Rough figures, taken from calculations and perturbed at random

| formula | space group | system | method | remark | result |
|---|---|---|---|---|---|
| β-Ga2O3 | - | Cu_int in the +1 charge state | approximate r2SCAN | - | energy barrier for diffusion (excluding formation) (along [0 1 0]) 0.1 eV |
| monoclinic HfO2 | - | extra, interstitial N atom paired with an extra, interstitial N atom | approximate HSE06 | - | energy of the 0/-1 transition above the valence band top 3.48 eV |
| bixbyite Y2O3 | - | single Al atom replacing Y and the H interstitial side by side | approximate HSE06 | - | energy lowering upon pairing, Al_Y(+1) + H_i(+1) → Al_Y–H_i(+2) 0.11 eV |
| silicon | - | Li_i defect and Pt at a site normally held by Si on neighbouring sites | approximate HSE06 | - | binding energy, neutral complex from neutral partners 0.68 eV |
| wurtzite GaN | P63mc | Cd on Ga's site next to a vacancy of Ga | approximate HSE06 | Cd_Ga–v_Ga(0) can rearrange into a lower defect; the host may rearrange around Cd_Ga–v_Ga(0); Cd_Ga–v_Ga can rearrange into a lower defect | energy released by the reaction Cd_Ga(-1) + v_Ga(+1) → Cd_Ga–v_Ga(0) 1.34 eV |
| InGaZnO4 | P2/m | first-neighbour pair formed by Sn substituting for In and the Zn-on-Ga substitution, an ordered alloy | approximate HSE06 | - | transition level above valence band (+1/0) 0.38 eV |
| α-Al2O3 | - | single F atom replacing O and C occupying one Al site on neighbouring sites | approximate HSE06 | C_Al–F_O can rearrange into a lower defect | binding energy, neutral complex from neutral partners 3.99 eV |
| alpha-quartz GeO2 | P3121 | P_Ge-Y_Ge pair | approximate HSE06 | Y_Ge can rearrange into a lower defect | binding energy (positive if they attract) (P_Ge(+1) + Y_Ge(0) → P_Ge–Y_Ge(+1)) 0.7 eV |
| zinc-blende CdTe | F-43m | interstitial H atom and the V_Te defect on neighbouring sites | approximate HSE06 | - | binding energy at E_F = the valence band's top -1.17 eV |
| monoclinic ZrO2 | - | Nb on the Zr sublattice directly beside the C-on-O substitution | approximate HSE06 | C_O–Nb_Zr(+7) may not be converged; the host may rearrange around C_O–Nb_Zr(+5); C_O–Nb_Zr(+5) may not be converged | ε(+7/+5) − E_V 1.94 eV |
| zinc-blende GaAs | F-43m | O at an As site paired with a Te_As substitution | approximate HSE06 | the host may rearrange around O_As–Te_As(0) | pair binding energy for a Fermi level at mid-gap 0.59 eV |
| wurtzite AlN | - | Zn_Al substitution beside a Ca atom occupying an Al site | approximate HSE06 | - | ε(0/-1) − E_V 0.93 eV |
| 4H-SiC | - | one P atom in place of a host C atom paired with C at an interstitial site at nearest-neighbour distance | approximate HSE06 | - | binding energy of the -1 complex 1.16 eV |
| LaAlO3 | R-3c | interstitial Mo atom [+2], rhombohedral, unpaired electrons: 4 | approximate HSE06 | If the spin changes on the way, to 2 unpaired electrons, the barrier in r2SCAN could be as low as 0.89 eV; If the spin changes on the way, to 2 unpaired electrons, the barrier in HSE06 could be as low as 0.89 eV; If the spin changes on the way, to 0 unpaired electrons, the barrier in r2SCAN in the smaller cell could be as low as 1.03 eV; In r2SCAN, in the smaller cell, this record's own spin lies at only 1.24 eV at the highest saddle of the path with 0 unpaired electrons | kinetic barrier to long-range diffusion (in all three dimensions) 1.8 eV |
| cubic BN | - | C-on-N substitution and the H interstitial on neighbouring sites | approximate HSE06 | - | defect-pair binding energy for C_N(-1) + H_i(-1) → C_N–H_i(-2) -0.73 eV |
| cubic GaP | - | P monovacancy directly beside N substituting for P | approximate HSE06 | N_P–v_P(-3) can rearrange into a lower defect; N_P–v_P can rearrange into a lower defect; v_P(-3) can rearrange into a lower defect; v_P can rearrange into a lower defect; a lower state of v_P(-3) may be missing | complex binding energy for total charge -3 0.71 eV |
| bixbyite In2O3 | - | Ga on In's site next to Si on In's site | approximate HSE06 | - | transition level above valence band (+2/+1) 0.58 eV |
| β-Si3N4 | - | Si_N-V_N complex | approximate HSE06 | - | binding energy in the neutral charge state 3.02 eV |
| anatase TiO2 | - | 1NN complex of a single H interstitial with Nb occupying one Ti site | approximate HSE06 | - | defect-pair binding energy for Nb_Ti(+1) + H_i(+1) → Nb_Ti–H_i(+2) -0.01 eV |
| HfZrO4 | Pc | C_O substitutional defect directly beside a single Ga atom replacing Hf, an ordered alloy | approximate HSE06 | - | pair binding energy at total charge +1 2.52 eV |
| α-quartz SiO2 | P3221 | first-neighbour pair formed by P at a site normally held by Si and the P_Si substitutional defect | approximate HSE06 | the host may rearrange around P_Si–P_Si(-2) | binding energy evaluated at the conduction band's bottom 0.67 eV |
| cubic Sc2O3 | Ia-3 | 1NN complex of the Al-on-Sc substitution with an empty O lattice site | approximate HSE06 | - | binding energy, neutral complex from neutral partners 0.08 eV |